Estimates for ideal, clean interfaces

film of rhombohedral bismuth (01-12) on tin selenide (100) (Pnma) / ML-predicted r2SCAN+rVV10 (remark: this method failed a lab check: work of separation) / ideal work of separation (W<sub>sep</sub>): 0.37 J/m²
film of cerium (111) on pentatitanium trisilicide (10−10) / ML-predicted r2SCAN+rVV10 (remark: this method has passed no lab check, and failed one on pairs that react) / separation work: 2.77 J/m²